Surrogate-model predictions

crystal & method & remark & work of separation W_sep [J m⁻²] \\
\hline
F-43m AlP(100) on Cmc21 Y3GaO6(110) & ML-r2SCAN+rVV10 & - & 1.6 \\
cubic ZrB12(111)/tetragonal InGaSb2(001) [zincblende (100)] & ML-r2SCAN+rVV10 & this method failed a lab check: work of separation & 1.7 \\
NaCl-type LaBi(100)/tetragonal Ba4Sb2O(001) & ML-r2SCAN+rVV10 & this method failed a lab check: work of separation & 0.5 \\
Ba(110) bonded to Mo2C(101) & ML-r2SCAN+rVV10 & this method has passed no lab check, and failed one on pairs that react & 2.1 \\
I41md NbP(001) on Cmcm Pd3Te2(110) & ML-r2SCAN+rVV10 & - & 3.6 \\
tetragonal Sr3SiO5(110)/hexagonal Na3Sb(10-10) & ML-r2SCAN+rVV10 & - & 1.3 \\
rock-salt TbAs(100)/hexagonal Mg(0001) & ML-r2SCAN+rVV10 & - & 1.1 \\
orthorhombic ZrPtGe(001)/monoclinic CuAl(10-1) & ML-r2SCAN+rVV10 & - & 3.5 \\
tetragonal AgInSe2(101)/δ-ZnCl2(010) & ML-r2SCAN+rVV10 & - & 0.5 \\
hexagonal Dy(10-11)/tetragonal MoO2(100) & ML-r2SCAN+rVV10 & - & 4.1 \\
face-centered cubic Ni(110)/cubic SrMnO3(110) & ML-r2SCAN+rVV10 & this method failed a lab check: work of separation & 2.1 \\
orthorhombic InPO4(011)/cubic ZnS(100) & ML-r2SCAN+rVV10 & - & 1.4 \\
cubic V3Si(110)/rhombohedral KLaTe2(10-14) & ML-r2SCAN+rVV10 & this method failed a lab check: work of separation & 1.3 \\
P-3m1 MgI2(0001) on R-3m Ca2Pt3O8(0001) & ML-r2SCAN+rVV10 & - & 0.3 \\
F-43m GaSb(110) on R-3m NaScO2(10-14) & ML-r2SCAN+rVV10 & - & 0.3 \\
cubic InAs(110)/cubic CsAu(110) & ML-r2SCAN+rVV10 & - & 0.6 \\
hexagonal Ru(10-10)/hexagonal Co(0001) & ML-r2SCAN+rVV10 & - & 4.9 \\
tetragonal WSi2(101)/wurtz-stannite Cu2CdSiSe4(110) & ML-r2SCAN+rVV10 & this method failed a lab check: work of separation & 0.9 \\
Ni(111) bonded to WSi-terminated W5Si3(110) & ML-r2SCAN+rVV10 & this method has passed no lab check, and failed one on pairs that react & 4.6 \\
Pnma NiGe(001) on Pbam Ti9Se2(010) & ML-r2SCAN+rVV10 & - & 2.3 \\
cubic Co2MnGa(110)/monoclinic Pd7Se2(001) & ML-r2SCAN+rVV10 & - & 3 \\
hexagonal Zr5Si3(10-11)/hexagonal Dy(0001) & ML-r2SCAN+rVV10 & - & 2.7 \\
wurtz-kesterite Ag2ZnSiS4(010)/hexagonal ZnO(10-10) & ML-r2SCAN+rVV10 & - & 0.7 \\
orthorhombic InOF(100)/chalcopyrite MgGeP2(110) & ML-r2SCAN+rVV10 & - & 2.2 \\